InSb(100) with a Ca<sub>3</sub>BiN(110) overlayer by ML-r2SCAN+rVV10 (remark: this method failed a lab check) -> interfacial work of separation 1.07 J/m²
glassy Si<sub>0.67</sub>Ta<sub>0.33</sub>O<sub>1.342</sub>N<sub>0.548</sub> by an ML model of a learned potential -> mass density ρ<sub>m</sub> 4.31 g/cm³
TlCu2VO8 in Cmmm by ML-HSE -> predicted bandgap 0.08 eV
crystalline HfAlC<sub>2</sub>/HfO<sub>2</sub> interface, with 2 interfacial O atoms per nm² by ML-r²SCAN (remark: a learned potential made the glass) -> unrelaxed work of separation 3.67 J/m²